Every entry in this file is a machine-learned estimate of what the listed functional would return, not a calculated or measured result. Some random noise has been added.

The table lists the ML-r2SCAN+rVV10 relaxed separation work (lower of the values for leaving the impurity on the film or on the substrate) for CoAl(110) on rhombohedral MoB2-type MoB2(10-14) with 14.3 atoms/nm² of Cl trapped beneath the film (remark: this method has passed no lab check, and failed one on pairs that react) as 2.4 J/m².
Method: ML-HSE06; property: pair binding energy (neutral charge states, negative if unbound); structure: interstitial Cr immediately neighbouring substitutional Cu in Ge; value: 2.3 eV.
This section concerns the Cr(110)/VSi-ended V3Si(001) (A15 structure) junction incorporating a sheet density of 1.1e15 N atoms per cm² (remark: this method has passed no lab check, and failed one on pairs that react), whose work of separation in ML-r2SCAN+rVV10 is 3.3 J/m².
The value we adopt for the ML-HSE06 pair binding energy of Fe on the Ge sublattice and a single Re atom replacing Si on neighbouring sites in SiGe (remark: all defects neutral) is 1.13 eV.
For the 1NN complex of substitutional As on the O site with substitutional Cd on the Y site in bixbyite Y2O3, the ML-HSE06 complex binding energy (sum of the two neutral formation energies minus that of the neutral pair) is about 2.1 eV.
Evaluating the binding energy (separated minus paired, all defects neutral) for substitutional Cu on the Be site directly beside F at an interstitial site in BeO with ML-HSE06 gives 2.7 eV.
The segregation energy per dopant atom that ML-r2SCAN assigns to a single Al atom replacing Si at the interface that Si(111) forms with Ni3Ge (remark: an idealized interface) is -1.4 eV.
The ML-r2SCAN+rVV10 prediction for the separation energy per unit area (after relaxation, impurity kept on the side that minimizes the energy) of Co(0001) on Al-ended Ti2AlC(0001) (211 MAX structure) with 4.1e14 B atoms per square centimetre trapped beneath the film (remark: this method has passed no lab check, and failed one on pairs that react) is about 3.53 J/m².
The ML-r2SCAN interfacial dopant segregation energy for substitutional Se located at the Ge(111)/WNi4 (relaxed from COD 1523560) boundary (remark: an idealized interface) is -1.6 eV.
In ML-r2SCAN+rVV10, the relaxed interfacial work of separation associated with an overlayer of Au(111) on zircon-type YVO4(100) with S at a dose of 7.9e14 cm^-2 at the buried interface (remark: this method failed a lab check: a work of adhesion's change between two substrates) is 0.44 J/m².
The table lists the ML-r2SCAN interface segregation energy (referenced to the dopant inside the semiconductor, negative if the best interface site attracts it) for one Cu atom in an interstitial position at the buried interface of Ca-covered Si(111) (remark: an idealized interface) as -1.44 eV.
What does ML-HSE06 give for the defect-pair binding energy of one Cr atom in place of a host W atom and the Ni_W substitutional defect in adjacent positions in the monolayer WSe2 lattice (remark: all defects neutral)? 1.0 eV.
Using ML-HSE06, we find that the total binding energy (energy released on assembling the neutral cluster from isolated neutral defects) for a vacancy whose nearest neighbours include three Si and one Ga in Ge is 0.90 eV.
ML-HSE06 pair binding energy for the product of an extra Al atom between lattice sites falling into the B vacancy in zinc-blende BAs (remark: all defects neutral): 4.79 eV.
For the interface between Pt(111) and rutile-type GeO2(110) containing 4.2e14 atoms/cm² of O (remark: not checked against measurements), the interfacial work of separation expected from ML-r2SCAN is about 0.4 J/m2.
The entry for the Ga(010)/4H-type SiC(11-20) interface with 1.88 ML of Mg (remark: not checked against measurements) records the ML-r2SCAN work of separation as 1.7 J/m2.
ML-r2SCAN | B at an interstitial site at the interface that SiGe(001) forms with Pd3Sn (relaxed from COD 9004160) (remark: an idealized interface) | segregation energy (final minus initial energy as the dopant leaves the semiconductor interior for the best interface site) | -2.5 eV
